Learned estimates of DFT results for real and hypothetical materials (not first-principles results):

ML-r2SCAN with HSE06 band edges run on Ta3B4/AlP(110) (remark: this method failed a lab check) finished: Schottky barrier height for electrons = 0.62 eV
ML-r2SCAN with HSE06 band edges run on ScNi2Ga/CdSe(10-10) (remark: this method failed a lab check) finished: Schottky barrier height for electrons = -0.37 eV
ML-r2SCAN with HSE06 band edges run on ErPt2 on SiGe(001) (remark: this method failed a lab check; 4f levels left out) finished: Schottky barrier height for electrons = 0.59 eV
ML-r2SCAN with HSE06 band edges run on OsB2/3C-SiC(110) (remark: this method failed a lab check) finished: Schottky barrier height for electrons = 0.64 eV
ML-r2SCAN with HSE06 band edges run on Cr3Si on β-Ga2O3(100) (remark: this method failed a lab check) finished: Schottky barrier height for electrons = 0.34 eV
ML-r2SCAN with HSE06 band edges run on HfPt3 on β-Ga2O3(001) (remark: this method failed a lab check) finished: Schottky barrier height for electrons = 0.46 eV
ML-r2SCAN with HSE06 band edges run on Rh/3C-SiC(110) (remark: this method failed a lab check) finished: Schottky barrier height for electrons = 0.82 eV
ML-r2SCAN with HSE06 band edges run on YAu/InGaP2(001) (remark: this method failed a lab check) finished: Schottky barrier height for electrons = 0.48 eV
ML-r2SCAN with HSE06 band edges run on ScB2/InAs(100) (remark: this method failed a lab check) finished: Schottky barrier height for electrons = -0.45 eV
ML-r2SCAN with HSE06 band edges run on NbCr2 on AlGaN2(000-1) (remark: this method failed a lab check) finished: Schottky barrier height for electrons = 1.50 eV
ML-r2SCAN with HSE06 band edges run on ScZn/AlGaN2(0001) (remark: this method failed a lab check) finished: Schottky barrier height for electrons = 1.24 eV
ML-r2SCAN with HSE06 band edges run on TaGe2/ZnO(10-10) (remark: this method failed a lab check) finished: Schottky barrier height for electrons = -0.12 eV
ML-r2SCAN with HSE06 band edges run on Mo3Ga/AlN(000-1) (remark: this method failed a lab check) finished: Schottky barrier height for electrons = 2.62 eV
ML-r2SCAN with HSE06 band edges run on Mg2La/ZnO(000-1) (remark: this method failed a lab check) finished: Schottky barrier height for electrons = -0.16 eV
ML-r2SCAN with HSE06 band edges run on TiN/GaN(0001) (remark: this method failed a lab check) finished: Schottky barrier height for electrons = 1.15 eV
ML-r2SCAN with HSE06 band edges run on ScZn12 on AlGaN2(0001) (remark: this method failed a lab check) finished: Schottky barrier height for electrons = 1.83 eV
ML-r2SCAN with HSE06 band edges run on MoN/diamond(111) (remark: this method failed a lab check) finished: Schottky barrier height for electrons = 4.20 eV
ML-r2SCAN with HSE06 band edges run on Sr/β-Ga2O3(001) (remark: this method failed a lab check) finished: Schottky barrier height for electrons = -0.13 eV
ML-r2SCAN with HSE06 band edges run on CuGa2 on AlN(10-10) (remark: this method failed a lab check) finished: Schottky barrier height for electrons = 2.58 eV
ML-r2SCAN with HSE06 band edges run on TiGa3/AlGaN2(000-1) (remark: this method failed a lab check) finished: Schottky barrier height for electrons = 1.33 eV
ML-r2SCAN with HSE06 band edges run on ErGa2/GaN(10-10) (remark: this method failed a lab check; 4f levels left out) finished: Schottky barrier height for electrons = 0.79 eV
ML-r2SCAN with HSE06 band edges run on LaC2 on GaAs(001) (remark: this method failed a lab check) finished: Schottky barrier height for electrons = 0.33 eV
ML-r2SCAN with HSE06 band edges run on Ta/AlN(10-10) (remark: this method failed a lab check) finished: Schottky barrier height for electrons = 2.49 eV
ML-r2SCAN with HSE06 band edges run on Pd/Si(111), with Sb segregated at the interface (remark: this method failed a lab check) finished: Schottky barrier height for electrons = 0.49 eV
ML-r2SCAN with HSE06 band edges run on Sn/β-Ga2O3(100) (remark: this method failed a lab check) finished: Schottky barrier height for electrons = 0.61 eV
ML-r2SCAN with HSE06 band edges run on PtZn/GaAs(100) (remark: this method failed a lab check) finished: Schottky barrier height for electrons = 0.63 eV
ML-r2SCAN with HSE06 band edges run on La3Se4/BeTe(001) (remark: this method failed a lab check) finished: Schottky barrier height for electrons = 1.66 eV
ML-r2SCAN with HSE06 band edges run on YIr2/GaN(000-1) (remark: this method failed a lab check) finished: Schottky barrier height for electrons = 0.29 eV
ML-r2SCAN with HSE06 band edges run on LaSe/H-terminated diamond(100) (remark: this method failed a lab check) finished: Schottky barrier height for electrons = 4.06 eV
ML-r2SCAN with HSE06 band edges run on TiS/GaAs(100) (remark: this method failed a lab check) finished: Schottky barrier height for electrons = 0.76 eV
ML-r2SCAN with HSE06 band edges run on NiSb2 on Ga2AsP(001) (remark: this method failed a lab check) finished: Schottky barrier height for electrons = 1.23 eV
ML-r2SCAN with HSE06 band edges run on ScPd/InAs(110) (remark: this method failed a lab check) finished: Schottky barrier height for electrons = -0.57 eV